Rough figures, taken from calculations and perturbed at random

zinc-blende GaAs (F-43m), Cu on Ga's site next to Se on As's site; approximate DFT-HSE06; E_b for Cu_Ga′′ + Se_As• -> (Cu_Ga-Se_As)′ (energy cost of separating the pair): 0.65 eV